Estimates for ideal, clean interfaces

| crystal | functional | remark | work of separation [J/m²] |
|---|---|---|---|
| NdGa₂(10-11)/Pt₅Se₄(001) junction | ML-r2SCAN+rVV10 | - | 2.11 |
| AgGaSe₂(101)/MgH₂(110) junction | ML-r2SCAN+rVV10 | - | 0.81 |
| SmSI(0001)/AlP(100) junction | ML-r2SCAN+rVV10 | - | 0.31 |
| R-3c Ni3C(11-23) on Fdd2 Ag2O3(010) | ML-r2SCAN+rVV10 | this method failed a lab check: work of separation | 4.56 |
| Ni(111)/Mg₂NF(100) junction | ML-r2SCAN+rVV10 | this method failed a lab check: work of separation | 1.5 |
| P-31m Ta2N(10-10) on Pnma BaCl2(001) | ML-r2SCAN+rVV10 | this method failed a lab check: work of separation | 0.84 |
| Rh(100)/InSbS₃(001) junction | ML-r2SCAN+rVV10 | this method failed a lab check: work of separation | 2.4 |
| Pm-3m Cu3Au(100) on P4/mbm Hf3Ge2(110) | ML-r2SCAN+rVV10 | - | 3.93 |
| Ca₂Ge(001)/Rb₂S₃(110) junction | ML-r2SCAN+rVV10 | - | 0.98 |
| interface between Ir(001) and TiAl-terminated Ti₃AlC(111) | ML-r2SCAN+rVV10 | this method has passed no lab check, and failed one on pairs that react | 6.42 |
| Pm-3m NdCd(110) on Fd-3m Si(111) | ML-r2SCAN+rVV10 | this method failed a lab check: work of separation | 2.53 |
| PdGe(111)/AuSn(10-10) junction | ML-r2SCAN+rVV10 | - | 1.82 |
| VFeSb(110)/InGaP₂(100) [zincblende (110)] junction | ML-r2SCAN+rVV10 | - | 2.71 |
| ThP(100)/Y₃Ge₅(010) junction | ML-r2SCAN+rVV10 | - | 1.22 |
| ZrTe₅(021)/Mo(110) junction | ML-r2SCAN+rVV10 | - | 2.25 |
| TmTl(110)/La₃TaO₇(110) junction | ML-r2SCAN+rVV10 | this method failed a lab check: work of separation | 1.73 |